Approximate values from a learned model for possibly hypothetical materials (not simulated directly)

Compound & Space group & Functional & Result \\
\hline
strontium hydride iodide (SrHI) & P4/nmm, tetragonal & ML-r²SCAN and r²SCAN+rVV10 & highest polar LO phonon frequency 1008 cm-1 \\
Ti4NbOs & C2/m & ML-DFT-r2SCAN & bulk modulus 159 GPa \\
ZnSnP14 & Pnma, orthorhombic & ML-DFT-r2SCAN & electron mass parallel to the c-axis 1.02 mₑ \\
MnPt9La2 & P4/mmm, tetragonal & ML-DFT-r2SCAN & ε2 at 633 nm 25.1 \\